A fitted model's guesses for materials that may not exist (not first-principles results):

an ML model of a dielectric-dependent hybrid with spin–orbit coupling run on BiGaO₃/lead titanate heterojunction on Ba₀.₅Ca₀.₅GeO₃(001) (remark: this method failed a lab check) finished: hole barrier from the first layer into the second = -0.21 eV
ML-r2SCAN+rVV10 run on Zn2AuAsS4 in I-42m, (114) surface finished: surface energy = 0.44 J/m²
ML-r²SCAN run on monoclinic HfUV₂Ni₂As₄ in Cm, No. 8 finished: plasma frequency = 1.15 eV
ML-r2SCAN+rVV10 with HSE06 band edges run on aluminum (111) on thallium fluoride (100) (remark: this method failed a lab check) finished: electron barrier = 1.10 eV
ML-r²SCAN run on Sc12Zn3CrPt2 in F-43m finished: plasma frequency = 1.05 eV
ML-r²SCAN run on orthorhombic MgGa₂GeP₄ in Pmn2₁, No. 31 finished: shear modulus = 44.2 GPa
ML-r2SCAN+rVV10 run on amorphous Ge46Ga14Se40 (remark: a learned potential made the glass) finished: formation energy = -0.16 eV/atom
an ML model of a learned potential run on glassy Ga₁₀Sb₃₂Se₅₈ (at.%) finished: density = 5.14 g/cm³
ML-r²SCAN run on (0001) trigonal LaMn₉CoSi₈ surface in P3̄, No. 147 finished: surface energy = 1.82 J/m²
an ML model of a dielectric-dependent hybrid with spin–orbit coupling run on NaTaO3/NaSbO3 on YAl0.25Lu0.75O3(001) (remark: this method failed a lab check) finished: hole barrier from the first layer into the second = 0.41 eV
ML-HSE06 with spin–orbit coupling run on indium arsenide/Al₀.₆₂₅In₀.₃₇₅Sb heterojunction on InAs₀.₆₈₇₅Sb₀.₃₁₂₅(001) (remark: this method failed a lab check) finished: hole barrier from the first layer into the second = -0.27 eV
ML-r²SCAN run on ZrPd in Pmma, (011) surface finished: work function = 3.80 eV
ML-r2SCAN+rVV10 with HSE06 band edges run on I41/amd Sn(110) on I-43d Bi4Ge3O12(110), fit 2 (remark: this method failed a lab check) finished: electron barrier = 1.78 eV
ML-r²SCAN run on monoclinic Tl₂Ag₂PaSe₄ in C2/m, No. 12 finished: static dielectric constant = 23.6
ML-r2SCAN with HSE06 band edges run on Zn4P6N12S in I-43m, Al on Zn's site (remark: further charges may be stable) finished: transition level above valence band (0/-1) = 5.16 eV
ML-r2SCAN+rVV10 run on triclinic C₈H₁₈INO₂SNi in P1̄, No. 2 finished: hole mass = 13.9 m_e
ML-HSE run on tetragonal Mn₂CrSe₆ in P4/mmm, No. 123 finished: estimated band gap = 0.00 eV
ML-r²SCAN run on Cu2ZrAl in Fm-3m (remark: without LO-TO splitting) finished: highest zone-center phonon frequency = 268 cm⁻¹
ML-HSE run on Er2TeS2 in Immm finished: formation energy = -2.11 eV per atom
ML-HSE run on Ga8CAs7HS31 in P1 finished: estimated band gap = 2.68 eV
ML-r²SCAN run on Y₅Si₃ on top of gallium nitride (0001̄) finished: interface energy = 0.26 J/m²
ML-HSE06 with spin–orbit coupling run on In0.375Ga0.625As/In0.1875Al0.25Ga0.5625As0.9375Sb0.0625 on AlAs(001) (remark: this method failed a lab check) finished: electron barrier from the first layer into the second = 0.38 eV
ML-r2SCAN+rVV10 with HSE06 band edges run on hafnium (0001) coating on ZrO2-ended barium zirconate (001) finished: electron barrier = 0.65 eV
ML-r2SCAN with HSE06 band edges run on α-MgSO₄, Mg-site Al (AlMg), in the growth environment that most promotes this defect (remark: further charges may be stable) finished: formation energy with Fermi level in mid gap = 1.74 eV
ML-HSE06 with spin–orbit coupling run on In0.75Al0.25As0.625Sb0.375/AlAs0.4375Sb0.5625 on GaSb(001) (remark: this method failed a lab check) finished: hole barrier from the first layer into the second = 0.18 eV
ML-GW (G₀W₀@r2SCAN) run on edenharterite (TlPbAs₃S₆) finished: estimated band gap = 2.73 eV
ML-r2SCAN+rVV10 run on orthorhombic MnFeSc₂O₆ in Ibca, No. 73 finished: shear modulus = 79 GPa
ML-r²SCAN run on monoclinic Tc₄CN in C2/m, No. 12 (remark: without LO-TO splitting) finished: highest zone-center phonon frequency = 681 cm⁻¹
ML-r²SCAN run on (100) orthorhombic HfZr₅O₁₂ surface in Cmmm, No. 65 finished: ionization potential = 7.35 eV
ML-r2SCAN+rVV10 with HSE06 band edges run on Hf₃Te₂ (001) on thorium oxyselenide (001) (remark: this method failed a lab check) finished: electron barrier = -0.15 eV
ML-r²SCAN run on Cu(In) alloy at 450 K finished: free energy of segregation to grain boundaries = -0.57 eV
ML-r2SCAN+rVV10 run on monoclinic C₁₄H₁₉BrO₄ in P2₁, No. 4 finished: mean electron effective mass = 8.9 electron masses